Ca2SrO3 [P-3m1]
functional: ML-DFT (r2SCAN)
basal-plane hole effective mass: 1.89 mₑ

Cs4Na2BiSb [P-6m2]
functional: ML-r²SCAN+rVV10
basal-plane hole effective mass: 2.16 mₑ

InAl3(BO3)4 [R32]
functional: ML-DFT (r2SCAN)
basal-plane hole effective mass: 7.6 mₑ

KLiZnH4 [P63]
functional: ML-DFT (r2SCAN)
basal-plane hole effective mass: 4.0 mₑ

PtSnO4 [I41md]
functional: ML-DFT (r2SCAN)
basal-plane hole effective mass: 2.40 mₑ

LuScO4 [R-3m]
functional: ML-r²SCAN+U
basal-plane hole effective mass: 1.97 mₑ

BaHgOsO6 [P312]
functional: ML-DFT (r2SCAN)
basal-plane hole effective mass: 3.7 mₑ

Cs3Mn2I2F5 [I4/mmm]
functional: ML-r²SCAN+U+rVV10
basal-plane hole effective mass: 3.2 mₑ

NaBaYBr6 [P-31c]
functional: ML-r²SCAN+rVV10
basal-plane hole effective mass: 8.4 mₑ

Pb2HgI6 [P-31m]
functional: ML-r²SCAN+rVV10
basal-plane hole effective mass: 1.36 mₑ

Zn3AlO4F [I4/mcm]
functional: ML-DFT (r2SCAN)
basal-plane hole effective mass: 1.83 mₑ

MgZnTh2N4 [P-3m1]
functional: ML-DFT (r2SCAN)
basal-plane hole effective mass: 1.07 mₑ

Ca2CdGe2O7 [P-421m]
functional: ML-DFT (r2SCAN)
basal-plane hole effective mass: 6.3 mₑ

SrPdMoO6 [P-31c]
functional: ML-DFT (r2SCAN)
basal-plane hole effective mass: 2.34 mₑ

Tl2S3 [P61]
functional: ML-r²SCAN+rVV10
basal-plane hole effective mass: 2.85 mₑ

Li7PN4 [P42/nmc]
functional: ML-DFT (r2SCAN)
basal-plane hole effective mass: 1.29 mₑ